According to ML-r²SCAN+rVV10 with HSE06 band edges, K-ended KMgF₃(001) with a CoAl(110) overlayer has an electron barrier of 5.24 eV.
According to ML-r²SCAN+rVV10 with HSE06 band edges, YTaO₄(010) with a Pb(001) overlayer has an electron barrier of 1.06 eV.
According to ML-r²SCAN+rVV10 with HSE06 band edges, MgCO₃(10−14) with a Pt(001) overlayer has an electron barrier of 3.58 eV.
At the ML-r²SCAN+rVV10 with HSE06 band edges level, Y₂O₃(110) with a Nb(110) overlayer shows an electron barrier of 1.54 eV.
According to ML-r²SCAN+rVV10 with HSE06 band edges, InTaO₄(−111) with an In(101) overlayer has an electron barrier of 1.78 eV.
At the ML-r²SCAN+rVV10 with HSE06 band edges level, Ru(0001) on BeAl2O4(100) (olivine structure) shows an electron barrier of 5.27 eV.
At the ML-r²SCAN+rVV10 with HSE06 band edges level, Pb(111) on BaWO4(101) (scheelite structure) shows an electron barrier of 2.71 eV.
At the ML-r²SCAN+rVV10 with HSE06 band edges level, Sn(100) on Y2SiO5(001) (X2 oxyorthosilicate structure) shows an electron barrier of 3.17 eV.
According to ML-r²SCAN+rVV10 with HSE06 band edges, YTaO₄(−111) with a Pt₃Sn(111) overlayer has an electron barrier of 2.32 eV.
According to ML-r²SCAN+rVV10 with HSE06 band edges, rutile-structured GeO₂(100) with a Pt(001) overlayer has an electron barrier of 0.13 eV.
At the ML-r²SCAN+rVV10 with HSE06 band edges level, MgF₂(110) with a CuAu(101) overlayer shows an electron barrier of 3.19 eV.
At the ML-r²SCAN+rVV10 with HSE06 band edges level, Ta₂O₅(111) with a Fe(110) overlayer shows an electron barrier of 0.91 eV.
At the ML-r²SCAN+rVV10 with HSE06 band edges level, Rh(001) on SrHfO3(001) (orthorhombic perovskite structure) shows an electron barrier of 2.43 eV.
According to ML-r²SCAN+rVV10 with HSE06 band edges, Ta(110) on ZnO(10−10) (wurtzite structure) has an electron barrier of -0.27 eV.
At the ML-r²SCAN+rVV10 with HSE06 band edges level, Li₂SiO₃(100) with a Mo(110) overlayer shows an electron barrier of 2.54 eV.
According to ML-r²SCAN+rVV10 with HSE06 band edges, Zr-ended CaZrO₃(010) with a Pb(111) overlayer has an electron barrier of 2.15 eV.